Estimates, from a fitted model

Datasheet — BiAgOTe
ML-estimated heat conductivity ........ 0.493 W m⁻¹ K⁻¹
Datasheet — Tb3Zn4NaO9
ML-estimated heat conductivity ........ 0.82 W m⁻¹ K⁻¹
Datasheet — Cr3YbCs3O12
ML-estimated heat conductivity ........ 4.23 W m⁻¹ K⁻¹
Datasheet — Bi2MgSr2
ML-estimated heat conductivity ........ 0.74 W m⁻¹ K⁻¹